A fitted model's guesses (not simulated directly)

[ML-DFT (r2SCAN)] intermetallic Sr3Ca4Ag4 (Immm): Poisson's ratio = 0.339
[ML-DFT (r2SCAN)] intermetallic Nb3Cr (Cmmm): Poisson's ratio = 0.396
[ML-DFT (r2SCAN)] intermetallic Ta3Rh5 (Cmmm): Poisson's ratio = 0.335
[ML-DFT (r2SCAN)] Zr6CoIn (Pm-3): Poisson's ratio = 0.340